compound; space group; functional; remark; result
H30C23I3N7; No. 61; ML-r2SCAN; -; r2SCAN high-frequency relative permittivity 3.08
Er2Rh12Ge7; No. 174; ML-r2SCAN; -; ΔEf -0.73 eV/atom
WSi2/Ge(100) Schottky contact; -; ML-r²SCAN with HSE06 band edges; this method failed a lab check; ΦBn 0.63 eV
amorphous 75ZrO2-25Ga2O3 (mol%); -; ML-r2SCAN; a learned potential made the glass; static relative permittivity εr 18.7